Approximate values from a learned model for materials that may not exist:

* amorphous barium silicon oxynitride (Si/(Ba+Si) = 0.47, N/(N+O) = 0.08): ML-r2SCAN+rVV10 (remark: a learned potential made the glass) Young's modulus of elasticity 54 GPa
* amorphous Ca42Fe27Ti19Sc12 oxide: ML-r2SCAN+rVV10 (remark: a learned potential made the glass) Young's modulus of elasticity 90 GPa
* amorphous Bi0.04Se0.96: ML-r2SCAN+rVV10 (remark: a learned potential made the glass) Young's modulus of elasticity 12.1 GPa
* amorphous Ge0.07Si0.17Se0.76: ML-r2SCAN+rVV10 (remark: a learned potential made the glass) Young's modulus of elasticity 11.9 GPa
* amorphous As32Sb22Ge46: ML-r2SCAN+rVV10 (remark: a learned potential made the glass) Young's modulus of elasticity 47.0 GPa
* amorphous Si0.66B0.34O1.83: ML-r2SCAN+rVV10 (remark: a learned potential made the glass) Young's modulus of elasticity 46.4 GPa
* amorphous Si0.48Zn0.39W0.13O1.74: ML-r2SCAN+rVV10 (remark: a learned potential made the glass) Young's modulus of elasticity 60 GPa
* amorphous tungsten oxynitride (N/(N+O) = 0.38): ML-r2SCAN+rVV10 (remark: a learned potential made the glass) Young's modulus of elasticity 87 GPa
* amorphous Ge59Se32Ga9: ML-r2SCAN+rVV10 (remark: a learned potential made the glass) Young's modulus of elasticity 54 GPa
* amorphous In0.32Sn0.31Si0.19W0.18O2.02: ML-r2SCAN+rVV10 (remark: a learned potential made the glass) Young's modulus of elasticity 87 GPa
* amorphous Ga0.1In0.08Te0.82: ML-r2SCAN+rVV10 (remark: a learned potential made the glass) Young's modulus of elasticity 21.4 GPa
* amorphous Al45Si35B13Ca7 oxynitride with 29% N: ML-r2SCAN+rVV10 (remark: a learned potential made the glass) Young's modulus of elasticity 129 GPa
* amorphous Co89Si11 oxide: ML-r2SCAN+rVV10 (remark: a learned potential made the glass) Young's modulus of elasticity 101 GPa
* amorphous silicon-nitrogen-hydrogen (62 at.% Si, 13 at.% N and 25 at.% H, mass density 2.464 g cm⁻³): ML-r2SCAN+rVV10 (remark: a learned potential made the glass) Young's modulus of elasticity 121 GPa
* In2O3-SnO2-ZnO-SiO2 glass (31.4 mol% SnO2, 18.6 mol% ZnO and 7.1 mol% SiO2, balance In2O3): ML-r2SCAN+rVV10 (remark: a learned potential made the glass) Young's modulus of elasticity 109 GPa
* amorphous Mg11As11Se67Te11: ML-r2SCAN+rVV10 (remark: a learned potential made the glass) Young's modulus of elasticity 17.8 GPa